Rough figures, taken from calculations and perturbed at random.

For interstitial O at the Si0.75Ge0.25/Si(001) interface (2D concentration of 0.84×10¹⁴ atoms per cm²) (remark: the alloy is an ordered stand-in; a nearly equal site gives another shift), the segregation energy relative to bulk silicon expected from approximate r2SCAN is 0.01 eV.
Within approximate r2SCAN, the energy of segregation to the interface from within Si0.5Ge0.5 for Zn_Ge or Zn_Si at the Si0.5Ge0.5/Si(110) interface (2D concentration of 0.6×10¹⁴ atoms per cm²) (remark: the alloy is an ordered stand-in) comes to about 0.04 eV.
For a system consisting of Te_As or Te_P at the In0.5Ga0.5As/InP(001) interface (2D concentration of 0.72×10¹⁴ atoms per cm²), the approximate r2SCAN energy of segregation to the interface from within InP is about 0.0 eV.
The approximate r2SCAN energy of segregation to the interface from within InP for Sc_Ga or Sc_In at the In0.5Ga0.5As/InP(001) interface (2D concentration of 0.72×10¹⁴ atoms per cm²) is 0.0 eV.
Here the energy of segregation to the interface from within Si0.75Ge0.25 for Br as an interstitial at the interface of Si0.75Ge0.25 on Si(001) (0.84×10¹⁴ per cm²) (remark: the alloy is an ordered stand-in) is given by approximate r2SCAN as about 0.1 eV.
For O as an interstitial at the interface of Si0.75Ge0.25 on Si(110) (1.19×10¹⁴ per cm²) (remark: the alloy is an ordered stand-in), we find the approximate HSE06 energy of segregation to the interface from within Si0.75Ge0.25 to be about 0.04 eV.
Property: segregation energy relative to bulk silicon; system: Sn_Ge or Sn_Si at the Si0.75Ge0.25/Si(110) interface (2D concentration of 1.19×10¹⁴ atoms per cm²) (remark: the alloy is an ordered stand-in); approximate HSE06 value: 0.02 eV.
What does approximate HSE06 give for the segregation energy relative to bulk germanium of Al in place of Ge or Si at the interface of Ge on Si0.25Ge0.75(001) (1.59×10¹⁴ per cm²) (remark: the alloy is an ordered stand-in)? 0.1 eV.
Turning to the Ge/Si(110) heterojunction with In on an interfacial Ge or Si site (2D concentration of 1.59×10¹⁴ atoms per cm²), the approximate r2SCAN segregation energy relative to bulk germanium amounts to about 0.07 eV.
Estimated energy of segregation to the interface from within Si0.75Ge0.25 for interstitial Li at the Si0.75Ge0.25/Si(001) interface (2D concentration of 1.69×10¹⁴ atoms per cm²) (remark: the alloy is an ordered stand-in) (approximate r2SCAN): about 0.04 eV.
In the approximate r2SCAN description of Cl_i at the In0.5Al0.5As/In0.5Ga0.5As(001) heterointerface (2D concentration of 1.44×10¹⁴ atoms per cm²), the energy of segregation to the interface from within In0.5Ga0.5As is -0.12 eV.
The segregation energy relative to bulk silicon for Mg_Ge or Mg_Si at the Si0.5Ge0.5/Si(110) interface (2D concentration of 1.19×10¹⁴ atoms per cm²) (remark: another sort of site lies lower; the alloy is an ordered stand-in), according to approximate HSE06, is -0.5 eV.
The entry for Br_i at the Ge/Si(111) heterointerface (2D concentration of 1.95×10¹⁴ atoms per cm²) (remark: another sort of site lies lower) records the approximate r2SCAN segregation energy relative to bulk germanium as about 0.0 eV.
In the approximate r2SCAN description of interstitial H at the Si/Si0.75Ge0.25(001) interface (2D concentration of 0.83×10¹⁴ atoms per cm²) (remark: the alloy is an ordered stand-in), the segregation energy relative to bulk silicon is 0.00 eV.
Using approximate HSE06, we find that the energy of segregation to the interface from within In0.5Ga0.5As for N_As or N_P at the In0.5Ga0.5As/InP(001) interface (2D concentration of 1.43×10¹⁴ atoms per cm²) is about -0.05 eV.
